Estimated by a model fitted to DFT

formula & space group & case & theory & remark & transition level ε(-/0) measured from the VBM [eV] \\
\hline
diamond-cubic Ge & Fd$\bar{3}$m & complex formed by a substitutional K dopant and a substitutional C dopant (K$_{\mathrm{Ge}}$–C$_{\mathrm{Ge}}$) & ML-estimated HSE06 & shallow levels aren't counted & 0.27 \\